A fitted model's guesses for possibly hypothetical materials (not calculations):

Within ML-r2SCAN+rVV10, Ir2PtBi4 in C2/m is found to have a LSPR quality factor −ε′/ε″ (λ = 633 nm) of 0.18.
Within ML-r²SCAN, SrSc$_{2}$OsSb in P4/nmm, tetragonal is found to have a LSPR quality factor −ε′/ε″ (λ = 633 nm) of 0.04.
Within ML-r²SCAN, La$_{3}$PdAu$_{2}$ in Cmmm, orthorhombic is found to have a LSPR quality factor −ε′/ε″ (λ = 633 nm) of 0.12.
Pd$_{13}$Ir in C2/m, monoclinic was studied in ML-r²SCAN, where its LSPR quality factor −ε′/ε″ (λ = 633 nm) equals 0.95.
SrTlGa in P$\bar{6}$m2, hexagonal was studied in ML-r²SCAN, where its LSPR quality factor −ε′/ε″ (λ = 633 nm) equals 0.25.
Zn$_{4}$In$_{8}$NiAg$_{6}$Rh$_{2}$ in P$\bar{6}$m2, hexagonal was studied in ML-r²SCAN, where its LSPR quality factor −ε′/ε″ (λ = 633 nm) equals 0.72.
Within ML-r²SCAN, SrCaZr$_{4}$Mn$_{2}$N$_{8}$ in P3m1, trigonal is found to have a LSPR quality factor −ε′/ε″ (λ = 633 nm) of 0.06.
Ti$_{2}$Nb$_{6}$Ru in C2/m, monoclinic was studied in ML-r²SCAN, where its LSPR quality factor −ε′/ε″ (λ = 633 nm) equals 0.21.
YRuIn in C2/m, monoclinic was studied in ML-r²SCAN, where its LSPR quality factor −ε′/ε″ (λ = 633 nm) equals 0.02.
Within ML-r²SCAN, Sr$_{2}$La$_{3}$Ru in Immm, orthorhombic is found to have a LSPR quality factor −ε′/ε″ (λ = 633 nm) of 0.26.
La$_{3}$Hf$_{2}$Sc$_{3}$Cu$_{4}$ in P$\bar{3}$, trigonal was studied in ML-r2SCAN+rVV10, where its LSPR quality factor −ε′/ε″ (λ = 633 nm) equals 0.31.
Within ML-r²SCAN, CrNi$_{9}$Al$_{2}$ in P4/mmm, tetragonal is found to have a LSPR quality factor −ε′/ε″ (λ = 633 nm) of 0.48.
Within ML-r2SCAN+rVV10, SrLaPt in Cmcm, orthorhombic is found to have a LSPR quality factor −ε′/ε″ (λ = 633 nm) of 0.54.
Within ML-r²SCAN, Au$_{8}$Zn$_{2}$Co in Immm, orthorhombic is found to have a LSPR quality factor −ε′/ε″ (λ = 633 nm) of 0.92.
Within ML-r²SCAN, BaNi$_{2}$Zn$_{2}$ in Cmcm, orthorhombic is found to have a LSPR quality factor −ε′/ε″ (λ = 633 nm) of 0.33.
Within ML-r²SCAN, CrSnAu$_{2}$ in P6$_{3}$/mcm, hexagonal is found to have a LSPR quality factor −ε′/ε″ (λ = 633 nm) of 0.41.
Within ML-r²SCAN, Sc$_{5}$Si$_{4}$ in C2/m, monoclinic is found to have a LSPR quality factor −ε′/ε″ (λ = 633 nm) of 0.00.
La2Al3CuMo2 in C2/m was studied in ML-r²SCAN, where its LSPR quality factor −ε′/ε″ (λ = 633 nm) equals 0.04.
SrRh$_{2}$Bi in R$\bar{3}$m, rhombohedral was studied in ML-r²SCAN, where its LSPR quality factor −ε′/ε″ (λ = 633 nm) equals 0.21.
Within ML-r²SCAN, Sr$_{3}$CaY$_{3}$AlAg$_{8}$ in Cc, monoclinic is found to have a LSPR quality factor −ε′/ε″ (λ = 633 nm) of 0.66.
Co$_{10}$SiGe in C2, monoclinic was studied in ML-r²SCAN, where its LSPR quality factor −ε′/ε″ (λ = 633 nm) equals 0.30.
Within ML-r²SCAN, Ba$_{6}$Re$_{2}$Pd$_{7}$Au in I4/mcm, tetragonal is found to have a LSPR quality factor −ε′/ε″ (λ = 633 nm) of 0.01.
GaZr4C4 in C2/m was studied in ML-r²SCAN, where its LSPR quality factor −ε′/ε″ (λ = 633 nm) equals 0.01.
HfMnPd$_{14}$ in P4/mmm, tetragonal was studied in ML-r²SCAN, where its LSPR quality factor −ε′/ε″ (λ = 633 nm) equals 0.32.